# ML estimates for real and hypothetical materials (not simulated directly)

We ran ML-TASK on Cs₆Ge₂TePdS₁₀ (P1̄) and found that its predicted band gap is 2.23 eV.
We ran ML-r2SCAN+U on the (131) surface of Sr5VO6 (C2/m) (from the bulk band edges) and found that its ionization potential is 2.09 eV.
We ran ML-DFT-r2SCAN on Ag2Pt8Sb (P4/mmm) and found that its plasma frequency is 4.60 eV.
We ran ML-DFT-r2SCAN on a (213̄0)-oriented CsGeSb surface (P6₃mc) and found that its ionization potential is 2.72 eV.